Machine-learning estimates, not calculations

crystal & case & theory & remark & transition level for +3/+1 relative to the VBM [eV] \\
\hline
hexagonal BN & nearest-neighbor pair of a sodium interstitial and a beryllium atom at an interstitial site & ML-predicted HSE06 & shallow levels aren't counted & 2.06 \\